# Learned estimates of DFT results for materials that may not exist (not first-principles results)

With ML-r2SCAN, we obtain for the Mo3P/GaP (001) metal-semiconductor junction an interface energy of 1.06 J/m².
With ML-r2SCAN, we obtain for the Al2O3–crystalline MoWC2 interface (remark: a learned potential made the glass; this method failed a lab check) an effective work function of 4.19 eV.
With ML-r2SCAN, we obtain for Y6GeSe5 (#12) a plasma energy of 4.56 eV.
With ML-r2SCAN, we obtain for the rubidium lanthanum indium telluride RbLa4InTe4 (#10) a predicted band gap of 0.00 eV.
With ML-r²SCANh, we obtain for the lithium molybdenum sulfide Li4MoS5 (#2) a predicted band gap of 1.26 eV.
Calculations on GaRuIn intermetallic (#12) with ML-r2SCAN yield a formation energy per atom of -0.18 eV/atom.
With ML-r²SCAN+U and PBEsol+U, we obtain for Pb2GaS3 (Cc) an ε_s of 33.3.
Calculations on the cobalt fluoride Co2F5 (#15) with ML-r²SCAN+U and HSE06 yield an ion-clamped dielectric constant of 3.16.
Calculations on RbAsS3 (C2/m) with ML-r²SCAN+rVV10, quasi-harmonic to first order yield a direction-averaged linear expansion coefficient α_L(300 K) computed with the r2SCAN functional of 34.6 10⁻⁶/K.
Calculations on the (112) surface of CaMg2Au4 (Immm) with ML-r2SCAN yield a workfunction of 3.79 eV.
Calculations on the copper nickel cobalt sulfide CuNiCo4S8 (#216) with ML-HSE06 yield a predicted band gap of 0.00 eV.
Calculations on Vac_Cu (q = 0) in RhCu2Zn3 intermetallic (#164) (copper-rich environment) with ML-r2SCAN yield a formation energy of 0.52 eV.
With ML-r²SCAN+rVV10, we obtain for the lead yttrium telluride PbYTe2 (#227) a rigidity modulus of 17.8 GPa.
With ML-r²SCAN+rVV10, we obtain for CaGa2As2 (10-14) deposited on Ca3BN3 (110) (remark: this method failed a lab check) an ideal work of separation of 1.01 J/m².
Calculations on the HGd2CuTe4(130) surface (#63) with ML-r2SCAN yield an ionization energy of 4.93 eV.
Calculations on a (10-11)-oriented surface of magnesium beryllium boride Mg4BeB7 (#187) with ML-r2SCAN yield a workfunction of 3.65 eV.
Calculations on the SbTeS3(113) surface (#11) with ML-r²SCAN+rVV10 yield a workfunction of 5.02 eV.
With an ML model of the study of adsorption in HSE06 (starting from r²SCAN's structures), we obtain for a (130)-oriented surface of TiAuGa2 intermetallic (#63) a HSE06 ΔE_ads(Cl) of -1.57 eV.
Calculations on N_O in magnesium zinc oxide Mg3ZnO4 (#8) with ML-r²SCAN with HSE06 band edges (remark: further charges may be stable) yield a (1+/0) defect level above the top of the valence band of 0.92 eV.
With ML-HSE06 + spin-orbit coupling, we obtain for In0.25Ga0.75As/Al0.125Ga0.875As on GaP0.625Sb0.375(001) (remark: this method failed a lab check) an electron barrier from In0.25Ga0.75As into Al0.125Ga0.875As of 0.31 eV.
Calculations on Sb vacancy in ZnSnSb2 (I-42d) with ML-DD-RSH-CAM (remark: further charges may be stable) yield a (1+/0) defect level above the top of the valence band of 0.06 eV.
Calculations on K2AsBr4 (#123) with ML-r²SCAN+rVV10 yield an effective hole mass of 2.95 m0.
With ML-r2SCAN, we obtain for ScPd2Ag (P4/mmm) a formation energy per atom of -0.69 eV/atom.
With ML-r2SCAN, we obtain for Lu2O4 (#69) a conduction-band effective mass of 1.31 m0.